Surrogate-model predictions

{"compound": "Pt(001) on a ZnTiO3(0001) substrate", "method": "surrogate r2SCAN+rVV10", "remark": "this method failed a lab check: a work of adhesion's change between two substrates", "work of separation [J/m²]": 1.22}